Machine-learning estimates, not calculations

- cubic La(100) deposited on W2B(211): ML-r2SCAN+rVV10 work per unit area to separate the interface into two free surfaces 3.41 J m-2
- P4mm PbTiO3(100) on C2/m Al2O3(100): ML-r2SCAN+rVV10 work per unit area to separate the interface into two free surfaces 2.05 J m-2
- MgPd(111) deposited on NbB2(0001): ML-r2SCAN+rVV10 work per unit area to separate the interface into two free surfaces 3.48 J m-2
- Bi(01-12) deposited on Zn(0001): ML-r2SCAN+rVV10 work per unit area to separate the interface into two free surfaces 0.8 J m-2
- Ce(111)/Pb-terminated PbTiO3(100) (tetragonal perovskite type) interface: ML-r2SCAN+rVV10 (remark: this method failed a lab check: a work of adhesion's change between two substrates) reversible work per unit area to separate the interface into two free surfaces 1.41 J m-2
- Mo(110) deposited on Lu2Si2O7(110): ML-r2SCAN+rVV10 (remark: this method failed a lab check: work of separation) work per unit area to separate the interface into two free surfaces 1.28 J m-2
- PtGe(001) deposited on NdS(100): ML-r2SCAN+rVV10 work per unit area to separate the interface into two free surfaces 1.58 J m-2
- P63/mmc Mo2GaC(0001) on R-3m HgIn(10-14): ML-r2SCAN+rVV10 work per unit area to separate the interface into two free surfaces 2.91 J m-2